Properties predicted by machine learning for real and hypothetical materials (not first-principles results):

Within ML-r²SCAN, Cd3Ti7C4 (R-3m, rhombohedral) (remark: probably metallic, and in good metals electrons carry most of the heat) is found to have a minimal lattice thermal conductivity (k_min) of 1.31 W/m·K.